Estimates from a network trained on simulations for possibly hypothetical materials (not simulated directly):

| crystal | symmetry | theory | remark | result |
|---|---|---|---|---|
| CuTi2I6 | P-1 | ML-r²SCAN+U+rVV10 | - | distance to the next valence band of its spin 0.029 eV |
| Y2PtAl | Amm2 | ML-r²SCAN | - | least unscreened plasma energy over polarisations 2.27 eV |
| V$_{3}$Si on AlGaN$_{2}$ (000-1) | - | ML-r²SCAN with HSE06 band edges | this method failed a lab check | hole barrier 2.60 eV |
| RaTeF$_{6}$ | Fm-3m | ML-r²SCAN | - | strongest infrared line's intensity 2273 km/mol |